Machine-learning estimates, not calculations

Si-I, Pd_Si-Mn_i pair by estimated HSE06 (remark: shallow levels aren't counted) => +1/0 level below the conduction band minimum 0.45 eV
4H-SiC, nearest-neighbour pair of one Cl atom in an interstitial position and Bi on the Si sublattice by ML-estimated HSE06 => E_B (neutral) 1.87 eV
monoclinic ZrO2, As on Zr's site next to interstitial H by surrogate HSE06 (remark: shallow levels aren't counted) => thermodynamic -2/-4 level above the valence band 4.85 eV
cubic BAs (F-43m), nearest-neighbor pair of Ti substituting for B and Si on the B site by surrogate HSE06 => defect-pair binding energy for Si_B(+1) + Ti_B(0) → Si_B–Ti_B(+1) 0.06 eV
α-quartz SiO2, Fe on Si's site next to Zn on Si's site by estimated HSE06 (remark: shallow levels aren't counted) => transition level above valence band (+1/0) 0.74 eV
InGaZnO4 (P2/m), nearest-neighbor pair of a Co atom at an interstitial site and a Li_In substitution, an ordered alloy by surrogate HSE06 => binding energy in the neutral charge state 5.77 eV
bixbyite In2O3 (Ia-3), nearest-neighbor pair of Si at an In site and substitutional Sb on the In sublattice by surrogate HSE06 => Fermi-level-dependent binding energy at mid-gap -0.23 eV
zinc-blende ZnS (F-43m), first-neighbour pair formed by the Ga_Zn substitutional defect and a single N interstitial by ML-HSE06 => binding energy (positive if they attract) (Ga_Zn(+1) + N_i(-1) → Ga_Zn–N_i(0)) 0.94 eV
SnO, Te_i [+6], tetragonal by ML-r2SCAN => rate-limiting migration barrier 1.76 eV
beta-Ga2O3 (C2/m), Mg on Ga's site next to Mo on Ga's site by surrogate HSE06 => binding energy (attraction positive) for Mg_Ga(-1) + Mo_Ga(0) → Mg_Ga–Mo_Ga(-1) 0.02 eV
monoclinic HfO2, nearest-neighbour configuration of the Cd_Hf substitutional defect and In at a site normally held by Hf by ML-estimated HSE06 => equilibrium binding energy at the host's own trapped hole's level 0.42 eV
InP (F-43m), Al migration by the interstitial mechanism, zinc-blende, charge +1 by estimated r2SCAN => rate-limiting migration barrier 1.13 eV
β-Si3N4 (P6_3/m, no. 176), complex of the K interstitial and the vanadium interstitial by ML-estimated HSE06 => binding energy of the complex for (K_i–vanadium_i) (q = 0) formed from K_i (q = +1) + vanadium_i (q = -1) (isolated defects minus complex) 1.51 eV
AlN (P63mc), interstitial Ni diffusion, wurtzite, charge +1 by ML-predicted r2SCAN => migration barrier 1.02 eV
rutile GeO2, Ga substituting for Ge and Sr at a site normally held by Ge on neighbouring sites by surrogate HSE06 (remark: shallow levels aren't counted) => transition level for +1/0 relative to the VBM 0.49 eV
cubic Sc2O3, Cd_Sc-Lu_Sc complex by surrogate HSE06 => binding energy of the 0 complex 0.06 eV
B1 MgO, complex of aluminum replacing a magnesium atom and a Ti_Mg substitution by surrogate HSE06 (remark: shallow levels aren't counted) => ε(+3/+2) above the valence band maximum 2.74 eV
HfZrO4 (Pc), Re_Zr-Sc_Hf complex, an ordered alloy by ML-estimated HSE06 (remark: shallow levels aren't counted) => position of the -3/-4 level above the VBM 5.26 eV
HfSiO4 (I41/amd), W on Hf's site next to interstitial vanadium (V, which isn't a vacancy) by ML-HSE06 => binding energy E_b (neutral pair from neutral constituents, positive = bound) 1.74 eV
wurtzite ZnO, Ge_Zn + V_Zn complex [0] by ML-predicted r2SCAN => kinetic barrier to long-range diffusion 1.7 eV
θ-Al2O3, C atom occupying an Al site paired with a Mg atom occupying an Al site by estimated HSE06 => complex binding energy with E_F at the conduction band's bottom -0.53 eV
hexagonal La2O3, B_La substitutional defect paired with N substituting for O at nearest-neighbour distance by estimated HSE06 => reaction energy gain for B_La(0) + N_O(+3) → B_La–N_O(+3) 1.94 eV
CaF2 (Fm-3m), Hf hopping via vacancies, fluorite-type, on Ca's site, paired with a vacancy of Ca, charge 0 by ML-estimated r2SCAN => migration enthalpy 2.93 eV
2H-MoS2, Ag on Mo's site next to Sr on Mo's site by estimated HSE06 => binding energy of the complex formed via Ag_Mo(0) + Sr_Mo(-1) → Ag_Mo–Sr_Mo(-1) 1.21 eV
diamond-cubic Ge, W on Ge's site next to interstitial H by ML-HSE06 => binding energy of the +1 complex 1.58 eV
SiGe, ordered as zinc blende (the real alloy is random), Nb on interstitial sites carrying total charge +2 by surrogate r2SCAN => migration enthalpy 2.03 eV
wurtzite GaN, interstitial F atom next to the As-on-N substitution by ML-predicted HSE06 => binding energy (positive if they attract) (Fermi level at the conduction band's bottom) 0.16 eV
BN, Pd_i carrying total charge 0, zinc-blende by ML-r2SCAN => rate-limiting migration barrier 1.33 eV
rutile TiO2, Cr(i) in the +2 charge state by estimated HSE06 => migration barrier 1.52 eV
YF3 (Pnma), B atom at an interstitial site in the +3 charge state, orthorhombic by ML-estimated HSE06 => rate-limiting migration barrier 1.07 eV
zinc-blende GaP, interstitial Ru in charge state +2 by surrogate HSE06 => migration enthalpy 1.43 eV
diamond, Te_C substitution next to an extra, interstitial sodium atom by surrogate HSE06 (remark: shallow levels aren't counted) => transition level above valence band (+3/+2) 1.69 eV